{"formula": "monolayer h-BN on In(001)", "xc": "ML-r2SCAN+rVV10", "unrelaxed interfacial cleavage energy [J/m^2]": 0.28}
{"formula": "P63/mmc Co(0001) on Amm2 BaTiO3(100)", "xc": "ML-r2SCAN+rVV10", "remark": "this method failed a lab check", "interface separation energy [J/m^2]": 1.69}
{"formula": "AgPdFe2", "sg": "P4/nmm, no. 129", "xc": "ML-DFT (r2SCAN)", "predicted band gap [eV]": 0.00}
{"formula": "LiYH4", "sg": "P2/c", "case": "(111) surface", "xc": "ML-DFT (r2SCAN)", "ionization energy [eV]": 5.35}
{"formula": "Ta (tantalum metal)", "sg": "Im-3m, no. 229", "case": "dilute limit of Ru doping", "xc": "ML-DFT (r2SCAN)", "enthalpy of solution from the pure element [eV]": -1.34}
{"formula": "FeB4 contact to H-terminated diamond(100)", "xc": "ML-r2SCAN with HSE06 band edges", "remark": "this method failed a lab check", "n-type barrier height [eV]": 4.91}
{"formula": "(1 1 0)-oriented Co2CuTe4 surface", "sg": "Fd-3m, no. 227", "xc": "ML-RPBE", "DFT (RPBE) adsorption energy for Cl* [eV]": -0.25}
{"formula": "Bi2Ag2Se3S", "sg": "C2, no. 5", "xc": "ML-DFT (r2SCAN)", "remark": "without LO-TO splitting", "highest optical phonon frequency at Γ [cm-1]": 241}
{"formula": "MnPb2O2I2", "sg": "C2/m, no. 12", "case": "at a temperature of 300 K", "xc": "ML-r2SCAN+rVV10", "kL (no isotope scattering) [W/(m K)]": 1.65}
{"formula": "LaScO3/CaSnO3 on BiAl0.25Sc0.75O3(001)", "xc": "an ML model of a dielectric-dependent hybrid with spin–orbit coupling", "remark": "this method failed a lab check", "ΔEv (first layer relative to the second layer) [eV]": 0.85}
{"formula": "(0 0 1)-oriented Pt3B surface", "sg": "Pnma, no. 62", "xc": "ML-RPBE", "DFT (RPBE) adsorption energy for H* [eV]": -0.39}
{"formula": "VLiRb2O4", "sg": "F-43m, no. 216", "xc": "ML-hybrid DFT (HSE06)", "optical permittivity ε_opt": 2.67}
{"formula": "Cs2NaAlF6", "sg": "R-3m", "xc": "ML-DFT (r2SCAN)", "optical permittivity ε_opt": 2.15}
{"formula": "Ba2OS", "sg": "Pnma, no. 62", "xc": "ML-r2SCAN+rVV10", "remark": "without LO-TO splitting", "highest optical phonon frequency at Γ [cm-1]": 386}
{"formula": "(1 3 1)-oriented Be6Se5S surface", "sg": "C2/m, no. 12", "case": "from the bulk band edges", "xc": "ML-hybrid DFT (HSE06)", "ionization energy [eV]": 6.12}
{"formula": "(1 1 0)-oriented Nb2Se4I2BrCl surface", "sg": "P-1, no. 2", "xc": "ML-r2SCAN+rVV10", "surface energy σ [J/m^2]": 0.21}